Note: every value here is a machine-learned estimate of the named method's result; none was calculated or measured. Some random noise has been added.

Applied to a substitutional Ge impurity at the Ga site neighboring a substitutional Mo impurity at the Ga site (Ge_Ga–Mo_Ga) in gallium arsenide, ML-HSE06 gives the binding energy (positive = bound) for neutral defects as 0.3 eV.
According to ML-HSE06, the binding energy (positive if they attract) (between neutral defects) for the selenium-gold pair (Se<sub>Ge</sub>–Au<sub>i</sub>) in diamond-cubic Ge (Fd-3m) equals about 1.3 eV.
Question: For a Sb–Te defect pair (SbO–TeO) in α-quartz germania (No. 152), what is the complex binding energy (neutral pair from neutral constituents, positive if bound) in ML-HSE06? Answer: 0.04 eV.
The segregation energy per atom (most stable interface position minus a position inside the semiconductor) obtained with ML-r²SCAN for the ScTaO4/Si(100) heterointerface hosting As occupying one Si site (remark: an idealized interface; a learned potential made the glass) is -0.3 eV.
Property: work of separation; system: Ag(111) deposited over 4.0e14 H atoms per square centimetre on TiN(110) (remark: not checked against measurements); ML-r²SCAN value: 1.3 J/m^2.
ML-HSE06 | a pair made of an oxygen-for-silicon substitution and a cobalt-for-silicon substitution (O_{Si}–Co_{Si}) in zinc-blende SiGe (alloy with ordered site occupancy) | E_bind for neutral pair from neutral constituents (energy cost of separating the pair) | about 0.9 eV
According to ML-r²SCAN, the segregation energy per dopant atom for a single C interstitial at the interface between Mo8P5 and Ge(100) (remark: an idealized interface) equals -2.7 eV.
ML-r²SCAN | the Te_Si substitutional defect at an interface site in the Gd3Si5/SiGe(110) stack (remark: an idealized interface) | interfacial dopant segregation energy | about -3.81 eV
Modelling Bi(0001) on Pd2Si(0001) with C at 1.89 monolayer coverage where the two meet (remark: not checked against measurements) with ML-r²SCAN, one finds that the relaxed work of separation is 0.43 J/m^2.
